Machine-learning estimates, not calculations

1. 3C-carborundum, O_{i} migration, charge state -2: estimated r2SCAN migration barrier 2.86 eV
2. wurtzite zinc monoxide, Fe_{i} migration, charge state +1: ML-estimated HSE06 migration barrier 0.47 eV
3. bixbyite diindium trioxide, Pd_{i} migration, charge state +3: ML-predicted r2SCAN migration barrier 1.32 eV
4. rock-salt magnesium monoxide, As_{i} migration, charge state +1: ML-predicted r2SCAN migration barrier 0.88 eV